Calculated results with some random noise added

| formula | space group | system | theory | remark | result |
|---|---|---|---|---|---|
| 4H-SiC | - | C_Si-O_C complex | approximate HSE06 | - | (+2/+1) level measured from the valence band maximum 1.11 eV |
| monoclinic HfO2 | - | C_O substitution paired with a hydrogen atom at an interstitial site | approximate HSE06 | - | binding energy (positive if they attract) (Fermi level at mid-gap) 1.27 eV |
| silicon | - | interstitial F atom as a nearest neighbour of one Ge atom in place of a host Si atom | approximate HSE06 | - | thermodynamic charge transition level (+1/-1) from the valence band 0.31 eV |
| monoclinic ZrO2 | P21/c | O vacancy paired with Hf substituting for Zr at nearest-neighbour distance | approximate HSE06 | - | neutral-state association energy -0.14 eV |
| α-Al2O3 | - | C atom occupying an Al site next to a Cl atom occupying an O site | approximate HSE06 | C_Al–Cl_O(-4) can rearrange into a lower defect; C_Al–Cl_O(-4) has rearranged away from the named sites; C_Al–Cl_O(-4) may not be converged; C_Al–Cl_O can rearrange into a lower defect; the host may rearrange around C_Al(-3); the host may rearrange around Cl_O(-1) | binding energy of the pair in charge state -4 5.66 eV |
| HfZrO4 | Pc | nearest-neighbour pair of F occupying one O site and W on the Hf sublattice, an ordered alloy | approximate HSE06 | some electrons of F_O–W_Hf(-5) may be the host's own; F_O–W_Hf(-5) may not be converged; some electrons of W_Hf(-4) may be the host's own | stabilization energy of the pair in F_O(-1) + W_Hf(-4) → F_O–W_Hf(-5) 1.05 eV |
| beta-Ga2O3 | C2/m | Mg on Ga's site next to Mg on Ga's site | approximate HSE06 | - | association energy for Mg_Ga(-1) + Mg_Ga(0) → Mg_Ga–Mg_Ga(-1) -0.13 eV |
| alpha-quartz SiO2 | - | Ge on Si's site next to Hf on Si's site | approximate HSE06 | - | 0/-1 ionization level above the VBM 6.87 eV |
| α-GaN | - | Li occupying one Ga site next to S at a site normally held by N | approximate HSE06 | - | reaction energy gain for Li_Ga(0) + S_N(+1) → Li_Ga–S_N(+1) 1.39 eV |